A fitted model's guesses for materials that may not exist:

formula; space group; functional; remark; result
PbSnO3/NaTaO3 on BaTiO3(001); -; an ML model of a dielectric-dependent hybrid + spin-orbit coupling; this method failed a lab check; VBM of PbSnO₃ relative to NaTaO₃ 0.59 eV
amorphous 58.1TiO₂·17.6La₂O₃·17.6Nb₂O₅·6.8ZrO₂; -; ML-r²SCAN with HSE06's shift; "a learned potential made the glass; this method failed a lab check"; estimated Tauc gap 4.30 eV
AuPtTh(101̄0) surface; P6̄m2, No. 187; ML-RPBE; -; E_ads of OH (RPBE) -1.34 eV
TaRh₃ contact to 6H-SiC(0001̄); -; ML-r²SCAN; -; specific interface energy γi 1.00 J/m²